Estimates from a network trained on simulations for materials that may not exist:

Ba5PtP2O in #36 was studied in ML-r2SCAN+rVV10, where its elastic constant (C66) equals 17.3 GPa.